Machine-learning estimates, not calculations

{"compound": "Bi₂In₄S₉(100)/manganese sulfide (100)", "method": "surrogate r²SCAN+rVV10", "ideal work of separation [J/m2]": 0.4}